Output of a DFT surrogate for possibly hypothetical materials.

We ran ML-r2SCAN+rVV10 on the (10-12) surface of Hg2Ir [P-3m1] and found that its work function is 4.45 eV.
When the (10-11) facet of Al$_{3}$Zn$_{6}$GaMo$_{2}$ [P6$_{3}$/mmc] is calculated with ML-r²SCAN, the work function is 4.34 eV.